* scandium niobium tin carbide ScNbSnC [P-3m1, no. 164], (10-12) surface plane: ML-RPBE RPBE-calculated adsorption energy E_ads for CO -1.69 eV
* Pd2B on a zinc sulfide (001) substrate: ML-DFT-r2SCAN specific interface energy γ_i 1.01 J m⁻²
* intermetallic YPt7 [Fm-3m, no. 225], Pt diffusing interstitially, path: the easiest: ML-r2SCAN on a learned potential's paths migration barrier 0.71 eV
* a-Ga44Se40As16: ML-r2SCAN+rVV10 (remark: a learned potential made the glass) energy of formation -0.45 eV/atom
* Ti3Cr4C7 [R-3m]: ML-DFT-r2SCAN formation energy from the elements -0.36 eV/atom
* ZnCoAs2O7 [P-1, no. 2]: ML-r2SCAN+U bulk modulus B_0 105 GPa
* calcium iron gallium germanide CaFeGaGe2 [P3m1, no. 156]: ML-DFT-r2SCAN bulk modulus B_0 64 GPa
* amorphous Ta63Si19La18 oxide: ML-DFT-HSE06 (remark: a learned potential made the glass) predicted E_g including tail states 4.89 eV
* Cu12Ni3Ge10B9Ru9 [I4/m, no. 87]: ML-DFT-r2SCAN predicted electronic band gap 0.00 eV
* NiRhAs [P4/nmm], Rh and Ni on each other's sites, charge: 0: ML-DFT-r2SCAN site-exchange energy for two neighboring atoms 1.08 eV
* dicobalt silicide on a silicon(100) substrate, with Mo segregated at the interface: ML-r2SCAN with HSE06 band edges (remark: this method failed a lab check) electron barrier height 0.59 eV
* C12H20OS4 [P-1, no. 2]: ML-r2SCAN+rVV10 formation energy from the elements -0.12 eV/atom